Estimated by a model fitted to DFT

Calculations on GaAs (110) (F4̄3m) on B (112̄0) (R3̄m) with estimated r²SCAN+rVV10 yield an interface separation energy of 1.51 J/m².
Calculations on the Ba (110)/ZrSiO₄ (101) interface with estimated r²SCAN+rVV10 (remark: this method failed a lab check: a work of adhesion's change between two substrates) yield a work of interfacial separation per unit area of 1.38 J/m².
Calculations on I41md NbP(001) on R-3m YOF(0001) with estimated r²SCAN+rVV10 (remark: this method failed a lab check: work of separation) yield an interface separation energy of 1.11 J/m².
With estimated r²SCAN+rVV10, we obtain for Pd₃S (110) (Cmcm) on ScTaO₄ (110) (P2/c) (remark: this method failed a lab check: work of separation) an interface separation energy of 0.93 J/m².
Calculations on Pt₃Si (110) (C2/m) on SnS₂ (0001) (P3̄m1) with estimated r²SCAN+rVV10 (remark: this method failed a lab check: work of separation) yield an interface separation energy of 0.92 J/m².
With estimated r²SCAN+rVV10, we obtain for SrZrO₃ (100) (Pm3̄m) on LiF (100) (Fm3̄m) an interface separation energy of 1.06 J/m².
With estimated r²SCAN+rVV10, we obtain for Ta₄N₅ (100) (I4/m) on ZrO₂ (111̄) (P2₁/c) (remark: this method failed a lab check: work of separation) an interface separation energy of 2.18 J/m².
With estimated r²SCAN+rVV10, we obtain for Ru₇B₃ (101̄0) (P6₃mc) on ZnAs (100) (Pbca) (remark: this method failed a lab check: work of separation) an interface separation energy of 2.49 J/m².
With estimated r²SCAN+rVV10, we obtain for Al(001) on TaB(101) (CrB structure) (remark: this method has passed no lab check, and failed one on pairs that react) a work of interfacial separation per unit area of 3.11 J/m².
With estimated r²SCAN+rVV10, we obtain for Ru (101̄1) (P6₃/mmc) on Al₂Ge₂O₇ (111̄) (C2/c) (remark: this method failed a lab check: work of separation) an interface separation energy of 1.27 J/m².
With estimated r²SCAN+rVV10, we obtain for NbP (101) (I4₁md) on C (0001) (P6₃/mmc) an interface separation energy of 0.36 J/m².
Calculations on LaRu₂ (111) (Fd3̄m) on Ti (0001) (P6₃/mmc) with estimated r²SCAN+rVV10 yield an interface separation energy of 3.4 J/m².
With estimated r²SCAN+rVV10, we obtain for Pt₂Si₃ (0001) (P6₃/mmc) on Ru₅Si₃ (100) (Pbam) an interface separation energy of 4.4 J/m².
Calculations on Pa-3 PdAs2(110) on I41/amd Sn(110) with estimated r²SCAN+rVV10 yield an interface separation energy of 1.46 J/m².
With estimated r²SCAN+rVV10, we obtain for Na(110) on CaWO4(112) (scheelite structure) (remark: this method failed a lab check: a work of adhesion's change between two substrates) a work of interfacial separation per unit area of 0.65 J/m².
With estimated r²SCAN+rVV10, we obtain for Ta₄AlC₃ (0001) (P6₃/mmc) on BaSe (100) (Fm3̄m) (remark: this method failed a lab check: work of separation) an interface separation energy of 1.22 J/m².
Calculations on V₃S (101) (I4̄2m) on Fe₄N (111) (Pm3̄m) with estimated r²SCAN+rVV10 yield an interface separation energy of 4.23 J/m².
With estimated r²SCAN+rVV10, we obtain for Cu₂HgSiS₄ (010) (Pmn2₁) on MgF₂ (110) (P4₂/mnm) an interface separation energy of 0.46 J/m².
Calculations on CoAl (110) (Pm3̄m) on Ag₂GeS₃ (100) (Cmc2₁) with estimated r²SCAN+rVV10 (remark: this method failed a lab check: work of separation) yield an interface separation energy of 1.58 J/m².
Calculations on Zn(0001) on Si-ended CoSi(111) (FeSi structure) with estimated r²SCAN+rVV10 (remark: this method has passed no lab check, and failed one on pairs that react) yield a work of interfacial separation per unit area of 2.41 J/m².
Calculations on Pm-3m HoMg(110) on Fd-3m MgIn2S4(100) with estimated r²SCAN+rVV10 (remark: this method failed a lab check: work of separation) yield an interface separation energy of 2.69 J/m².
Calculations on the Pt₃Sn (111)/rutile-structured TiO₂ (110) interface with estimated r²SCAN+rVV10 (remark: this method failed a lab check: a work of adhesion's change between two substrates) yield a work of interfacial separation per unit area of 0.88 J/m².
Calculations on Rh (111) (Fm3̄m) on NiSi₂ (111) (Fm3̄m) with estimated r²SCAN+rVV10 yield an interface separation energy of 4.48 J/m².
Calculations on P-3m1 Co2AlSi2(01-11) on Fd-3m C(111) with estimated r²SCAN+rVV10 (remark: this method failed a lab check: work of separation) yield an interface separation energy of 4.5 J/m².